Approximate values from a learned model for materials that may not exist (not first-principles results)

## AgCu2TaS4 [P-42m, tetragonal], temperature: 300
ML-r2SCAN+rVV10 results
mean lattice thermal conductivity with one isotope of each element at 300 K by the Boltzmann equation in r2SCAN: 3.8 W/(m K)

## LaSb3O9 [Pnma, orthorhombic], La and Sb on each other's sites, charge: 0
ML-r2SCAN results
energy to exchange two nearby atoms: 4.34 eV

## Y(0001) on rock salt-structured TaC(001)
ML-r2SCAN+rVV10 results
remark: this method failed a lab check
work of separation: 2.86 J/m²

## Li4Be3Al4CdO12 [P-1, triclinic]
ML-r2SCAN results
electronic permittivity: 2.95

## (001)-oriented InRh15Br48 surface [Cm, monoclinic]
ML-r2SCAN+rVV10 results
surface energy: 0.15 J/m²

## Cd7MgTe8 [F-43m], Li on Cd's site
ML-HSE06 results
remark: further charges may be stable
transition level above valence band (0/-1): 0.07 eV

## LaPb3(110)/cubic CdS(110) stack
ML-r2SCAN+rVV10 with HSE06 band edges results
remark: this method failed a lab check
electron barrier: 0.08 eV

## K3YBi2Te6 [P1, triclinic]
ML-r2SCAN+rVV10 results
formation energy: -1.02 eV per atom

## Al12Sb2AsP9 [R3c, rhombohedral]
ML-HSE06 results
predicted band gap: 1.50 eV

## Pt3Zn/GaAs(001) interface
ML-r2SCAN results
interface energy: 0.25 J/m²

## SrZn(SO4)2 [R-3, rhombohedral]
ML-r2SCAN+U results
mean electron effective mass: 0.51 electron masses

## amorphous Si77Ni12Al7Na4 oxide
ML-r2SCAN+rVV10 results
remark: a learned potential made the glass
Young's modulus: 67 GPa

## Mg(VO)2(PO4)2 [C2/m, monoclinic]
ML-r2SCAN+U results
mean electron effective mass: 6.1 electron masses

## (010)-oriented PbBiAl2O5F surface [Fdd2, orthorhombic]
ML-r2SCAN results
surface energy: 0.86 J/m²

## Sr0.5Pb0.5SnO3/NaSbO3 heterostructure, pseudomorphic on LaAl0.5Ga0.5O3(001)
an ML model of a dielectric-dependent hybrid+SOC results
remark: this method failed a lab check
electron barrier from the first layer into the second: -1.31 eV

## (10-11)-oriented Hf5Ir3B surface [P63/mcm, hexagonal]
ML-PBEsol results
work function: 3.78 eV

## (112)-oriented Li2AgAsS4 surface [I-42m, tetragonal]
ML-r2SCAN results
surface energy: 0.37 J/m²

## NbGa3 on AlGaAs2(001)
ML-r2SCAN with HSE06 band edges results
remark: this method failed a lab check
electron barrier: 0.83 eV

## LaCuIn4 [Cmcm]
ML-r2SCAN results
resistivity at 300 K: 26.6 μΩ cm

## 2L-Sr2CuO2Cl2
ML-r2SCAN+rVV10 results
remark: this method failed a lab check
work of separation: 0.332 J/m²

## BaTe9HSe9 [Amm2, orthorhombic]
ML-r2SCAN results
predicted band gap: 0.00 eV

## (001)-oriented Sr3Lu2O5F2 surface [I4/mmm, tetragonal]
ML-r2SCAN results
ionization potential: 4.29 eV

## Cu(111) on fluorite-structured PbF2(111)
ML-r2SCAN+rVV10 with HSE06 band edges results
electron barrier: 2.34 eV

## Ra3CaNb2O9 [P1, triclinic]
ML-r2SCAN results
formation energy: -3.18 eV per atom